Calculated results with some random noise added

approximate HSE run on wurtzite aluminum nitride, Hf-Zn pair (Hf_Al–Zn_Al) finished: binding energy (positive if they attract) (between neutral defects) = 4.69 eV
approximate HSE run on wurtzite gallium nitride, Cd-Cd pair (Cd_Ga–Cd_Ga) finished: transition level below conduction band (-1/-2) = 2.02 eV
approximate HSE run on monoclinic hafnium oxide, C-In pair (C_O–In_Hf) (remark: the host may rearrange around C_O–In_Hf(+2)) finished: binding energy (positive if they attract) (C_O(+3) + In_Hf(-1) → C_O–In_Hf(+2)) = 1.21 eV
approximate HSE run on α-quartz germanium dioxide, F-N pair (F_O–N_O) (remark: F_O–N_O(+1) has rearranged away from the named sites; F_O–N_O(0) has rearranged away from the named sites) finished: transition level above valence band (+1/0) = 1.21 eV